Values estimated by a neural network for real and hypothetical materials (not calculations).

We ran ML-r²SCAN on orthorhombic Cr3Ni13 in Amm2 and found that its ε′(633 nm) is -9.6.
When monoclinic Cd7Ga8HgSb8Te8 in Cc is calculated with ML-r²SCAN+rVV10, the frequency of the highest phonon mode is 230 1/cm.
We ran ML-HSE06 on monoclinic K20S5I3Br5Cl2 in P2/m and found that its predicted SOC-corrected minimum direct gap is 3.18 eV.
When monoclinic Co2SbTe3 in Pm is calculated with ML-r²SCAN, the saturation magnetisation μ_0M_s is 0.117 T.
When orthorhombic Ba2LaPaTi2O8 in Pmc21 is calculated with ML-r²SCAN, the average volume per atom is 14.7 A^3/atom.
When orthorhombic Ba2Nb12In3AsPd4 in Pmmm is calculated with ML-r²SCAN, the wavelength of the dip in reflectivity is 504 nm.
When monoclinic La4ZnTe7 in Cm is calculated with ML-HSE06, the predicted SOC-corrected minimum direct gap is 1.00 eV.
When hexagonal YCoSi4NiPd in P-6 is calculated with ML-r²SCAN, the intensity reflection coefficient at 633 nm is 47.2 %.
When Im-3m Ta(111)/C2/m Sc4GeO8(20-1) is calculated with ML-r²SCAN+rVV10 with HSE06 band edges (remark: this method failed a lab check), the hole Schottky barrier is 4.28 eV.
When triclinic NaGdGe38Se8S32 in P1 is calculated with ML-r²SCAN+rVV10, the widest gap in the phonon density of states is 25 1/cm.
We ran ML-r²SCAN on cubic PdFeCuGa in F-43m and found that its interband part of Im ε(ω) at a photon energy of 1 eV is 28.2.
When tetragonal Zr2Co2Ir2CuAl in P-4m2 is calculated with ML-r²SCAN, the density of states at the Fermi level with spin-orbit coupling is 0.303 per eV per atom.
When orthorhombic ordered Cd0.8Zn0.2Se in Cmc21 is calculated with ML-r²SCAN, of the electrons alone, at long wavelengths, the index of refraction is 2.55.
We ran ML-r²SCAN on Ti3TcPt10 in Pm-3m and found that its F_vib(200 K) is -0.9 meV atom⁻¹.
We ran ML-r²SCAN on rhombohedral In6TeO12 in R-3 and found that its index of refraction is 2.09.
When tetragonal LaPdGe in I41md is calculated with ML-PBEsol, the DOS(EF) is 0.67 per eV per atom.
When the In0.25Al0.75As0.4375P0.5625/AlAs1−xPx (x = 0.125) heterojunction, coherently strained to (110)-oriented GaAs is calculated with ML-HSE06 + spin-orbit coupling, the predicted energy gap of AlAs0.875P0.125 is 1.99 eV.
When tetragonal SrIr2PdIn in I-4m2 is calculated with ML-r²SCAN, the ħω of the lowest plasmon is 11.5 eV.
When rhombohedral CaIn3Ir2Rh6 in R3m is calculated with ML-r²SCAN, the widest gap in the phonon density of states is 1 1/cm.
When monoclinic Ca7Ti2Ru4W2C12 in P2/m is calculated with ML-r²SCAN, the ρλ is 33.3 ×10⁻¹⁶ Ω m².
When tetragonal CaNiPtP2 in I-4m2 is calculated with ML-r²SCAN, the minimum unscreened plasma frequency is 4.11 eV.
We ran ML-r²SCAN + spin-orbit coupling on orthorhombic LiRbAl2As2O7 in Pmn21 and found that its valence-band spin splitting is 0.04 meV.
We ran ML-r²SCAN on monoclinic ErVZn6GeO in C2 and found that its abs. cross section per particle volume (small sphere in water, 400–700 nm) is 10.4 μm²/μm³.
When F-43m GaN(110)/Cmce BaB2Se6(001) is calculated with ML-r²SCAN+rVV10, the minimum interfacial distance is 2.52 Å.